These calculated values have been blurred a little, so none is exact

approximate HSE06 gives Na at a site normally held by Zn adjacent to an extra H atom between lattice sites in zinc-blende ZnS in F-43m a defect-pair binding energy for Na_Zn(-1) + H_i(+1) → Na_Zn–H_i(0) of 1.02 eV.

approximate HSE06 gives a C interstitial beside P substituting for C in 4H-SiC in P63mc a pair binding energy (P_C(+1) + C_i(0) → P_C–C_i(+1)) of 0.19 eV.